compound	symmetry	system	method	remark	result
TiFeRuAu	F-43m	-	ML-r2SCAN	-	estimated bandgap energy 0.0 eV
AlRh16Ni7	Cm	-	ML-r2SCAN	-	estimated bandgap energy 0.0 eV
AgBiS2	P6_3mc	(11-21) surface	an ML model of the study of adsorption in HSE06+D4 (starting from r²SCAN's structures)	-	CO adsorption energy (HSE06+D4) -0.3 eV
Hf26.1La6.7Mg2.5O64.7 glass	-	-	ML-r²SCAN with HSE06's shift	a learned potential made the glass; this method failed a lab check	estimated optical band gap (Tauc) 5.5 eV